Please note that all values here are machine-learned estimates of the indicated method's results, not actual calculations or measurements. Some random noise has been added.

Applied to a pair made of substitutional barium and substitutional cobalt (Ba_Si–Co_Si) in diamond cubic Si, estimated HSE gives the pairing energy for neutral defects (positive if bound) as 1.7 eV.
Entry for an interface between K and Si (111) containing interstitial scandium (remark: an idealized interface): estimated r²SCAN interfacial segregation energy (energy at the preferred interface site, taking the semiconductor interior as zero) = -2.3 eV.
Checked the estimated HSE binding energy (positive if they attract) (between neutral defects) for Ag on Ge's site next to Ni on Si's site in zinc-blende SiGe (F-43m, an ordered alloy) and got 0.5 eV.
Within estimated r²SCAN, the interfacial work of separation for RuAl (110) bonded to LaAlO$_3$ (10$\bar{1}$4) with nitrogen at 7.4 atoms per nm² in between (remark: not checked against measurements) comes to 1.6 J/m².
In the estimated r²SCAN description of Bi (0001) in contact with tungsten carbide-structured TaN (10$\bar{1}$0) across an interface containing oxygen at a coverage of 1.50 ML (remark: not checked against measurements), the relaxed work of adhesion is 0.5 J/m².
If estimated HSE is used for the defect in Ge (germanium) made by adding an interstitial palladium atom to a vacancy whose nearest neighbours include one Mg, the resulting trap binding energy (last interstitial only, all species neutral, positive if trapped) is 2.17 eV.
Estimated r²SCAN best-site segregation energy (interface minus semiconductor interior) for indium occupying one Si site at an interface site in the Pt (fcc)/Si (111) stack (remark: an idealized interface): -2.03 eV.
We consider a single cobalt interstitial located at the Si (110)/IrSi boundary (remark: an idealized interface), for which the estimated r²SCAN minimum segregation energy (interface minus semiconductor interior, at the most favourable site) is -1.84 eV.
Property: minimum segregation energy (interface minus semiconductor interior, at the most favourable site); system: the Ni$_3$Ge/Si (111) interface with interstitial niobium (remark: an idealized interface); estimated r²SCAN value: about -1.5 eV.
